Surrogate-model predictions for possibly hypothetical materials

According to ML-DFT-r2SCAN, Zr3CuZn2(101) [#123] has a vacuum work function of 3.79 eV.
At the ML-DFT-r2SCAN level, CaRh10Zn2(010) [#69] shows a vacuum work function of 4.07 eV.
At the ML-DFT-r2SCAN level, the (041) surface of Al6Rh5Cu [Cmmm] shows a vacuum work function of 4.53 eV.
At the ML-DFT-PBEsol level, MgSc6V2In3Si8(10-10) [#187] shows a vacuum work function of 3.94 eV.
At the ML-DFT (LDA) level, LaAg5Hg2(114) [#139] shows a vacuum work function of 4.16 eV.
At the ML-r2SCAN+rVV10 level, Ca3Au3Cu8(123) [#71] shows a vacuum work function of 3.76 eV.
According to ML-r2SCAN+rVV10, the (001) surface of Pd3PtAs8 [P21] has a vacuum work function of 5.04 eV.
At the ML-r2SCAN+rVV10 level, Cu2MoI6(010) [#12] shows a vacuum work function of 5.74 eV.